Learned estimates of DFT results (not calculations):

SrPt<sub>3</sub>(20-21) surface [P6<sub>3</sub>/mmc]; ML-DFT (r2SCAN); specific surface energy 1.3 J/m2
Zr3Pd2InN [Fd-3m], (100) surface; ML-DFT (r2SCAN); specific surface energy 1.9 J/m2
Zn<sub>3</sub>Si<sub>2</sub>O<sub>7</sub>(110) surface [Cmc2<sub>1</sub>]; ML-DFT (r2SCAN); specific surface energy 0.9 J/m2
Mg<sub>2</sub>CdZnTe<sub>4</sub>(102) surface [I-42m]; ML-r2SCAN+rVV10; specific surface energy 0.4 J/m2
Ni<sub>17</sub>S<sub>18</sub>(100) surface [Pma2]; ML-r2SCAN+rVV10; specific surface energy 0.8 J/m2
Zr<sub>2</sub>GeN(10-18) surface [P6<sub>3</sub>/mmc]; ML-DFT (r2SCAN); specific surface energy 1.6 J/m2
NiSnAs<sub>2</sub>(001) surface [I-42d]; ML-r2SCAN+rVV10; specific surface energy 0.8 J/m2
CaTiO<sub>3</sub>(121) surface [Pnma]; ML-r2SCAN+rVV10; specific surface energy 1.4 J/m2
Ca2LaYGa2O8 [P21/m], (101) surface; ML-DFT (r2SCAN); specific surface energy 1.1 J/m2
LaAgGa<sub>2</sub>S<sub>4</sub>(100) surface [I-4]; ML-r2SCAN+rVV10; specific surface energy 0.6 J/m2
YScAu<sub>2</sub>(111) surface [Fm-3m]; ML-DFT (r2SCAN); specific surface energy 1.2 J/m2
CuZr<sub>2</sub>N<sub>3</sub>(0001) surface [P6<sub>3</sub>/mmc]; ML-DFT (r2SCAN); specific surface energy 1.5 J/m2
Sc<sub>6</sub>RhIr<sub>5</sub>(100) surface [Cmmm]; ML-DFT (r2SCAN); specific surface energy 2.0 J/m2
Sc<sub>3</sub>InC(111) surface [Pm-3m]; ML-r2SCAN+rVV10; specific surface energy 2.3 J/m2
Fe<sub>3</sub>As<sub>2</sub>(001) surface [C2/m]; ML-DFT (r2SCAN); specific surface energy 0.7 J/m2
MgZn2S3 [Cc], (11-1) surface; ML-r2SCAN+rVV10; specific surface energy 0.7 J/m2
PrTi<sub>5</sub>N<sub>3</sub>(100) surface [Pmn2<sub>1</sub>]; ML-DFT (r2SCAN); specific surface energy 1.8 J/m2
ZrCuAu<sub>2</sub>(001) surface [Pmmn]; ML-DFT (PBEsol); specific surface energy 1.5 J/m2
Rb<sub>2</sub>CdSiTe<sub>4</sub>(110) surface [I-42m]; ML-r2SCAN+rVV10; specific surface energy 0.3 J/m2
Ni<sub>3</sub>Sn<sub>3</sub>(AsO<sub>4</sub>)<sub>4</sub>(01-12) surface [R32]; ML-r2SCAN+U; specific surface energy 0.5 J/m2
Ca<sub>2</sub>Ge<sub>2</sub>As<sub>3</sub>P(10-1) surface [C2]; ML-DFT (r2SCAN); specific surface energy 0.6 J/m2
CdSb<sub>2</sub>AuS<sub>2</sub>(10-14) surface [R-3m]; ML-r2SCAN+rVV10; specific surface energy 0.4 J/m2
Ra<sub>24</sub>CoZr<sub>5</sub>O<sub>36</sub>(11-1) surface [P1]; ML-DFT (r2SCAN); specific surface energy 0.6 J/m2
Ba<sub>2</sub>BiRuO<sub>6</sub>(21-31) surface [P6<sub>3</sub>/mmc]; ML-DFT (r2SCAN); specific surface energy 0.7 J/m2